| compound | symmetry | functional | result |
|---|---|---|---|
| ScAs5O14 | P21 | ML-r²SCAN | electronic part of the relative permittivity at the r²SCAN level 3.09 |
| AsCrO$_{3}$ | Cmc2$_{1}$, no. 36 | ML-r2SCAN+U and HSE06 | electronic contribution to the dielectric constant 4.49 |